| compound | theory | remark | n-type SBH [eV] |
|---|---|---|---|
| TaC(100) contact on PbS(100) | ML-r²SCAN+rVV10 with HSE06 band edges | this method failed a lab check | -0.48 |
| Fm-3m Au(110) on Pnnm In4Se3(010) | ML-r²SCAN+rVV10 with HSE06 band edges | this method failed a lab check | 0.26 |
| P63/mmc PdTe(10-10) on I41/amd HfSiO4(110) | ML-r²SCAN+rVV10 with HSE06 band edges | this method failed a lab check | 3.16 |
| In(101) contact on HfSe$_3$(001), fit 2 | ML-r²SCAN+rVV10 with HSE06 band edges | this method failed a lab check | 0.24 |
| TaP(101) contact on InGaSb$_2$(100) [zincblende (110)] | ML-r²SCAN+rVV10 with HSE06 band edges | this method failed a lab check | -0.08 |
| Pm-3m SrMg(110) on R-3m LaCuO2(01-12) | ML-r²SCAN+rVV10 with HSE06 band edges | this method failed a lab check | 0.68 |
| CoPt(101) contact on Ba$_2$SnO$_4$(001) | ML-r²SCAN+rVV10 with HSE06 band edges | this method failed a lab check | 1.37 |
| Ru(0001) contact on ScBO$_3$(10-14) | ML-r²SCAN+rVV10 with HSE06 band edges | this method failed a lab check | 2.24 |